Machine-learning estimates, not calculations

Q: What does ML-r2SCAN+rVV10 give for R-3m PtCoO2(0001) on Pm-3m thallium bromide (110) (remark: this method failed a lab check: work of separation)?
A: The interface separation energy is 2 J/m2.

Q: What does ML-r2SCAN+rVV10 give for I4/mmm Na2HgO2(001) on F-43m cadmium sulfide (110)?
A: The interface separation energy is 0.4 J/m2.